Surrogate-model predictions

crystal	theory	remark	work of separation [J/m²]
cubic SrTl(110) grown on monoclinic MgV2O6(001)	ML-predicted r2SCAN+rVV10	this method failed a lab check: work of separation	1.3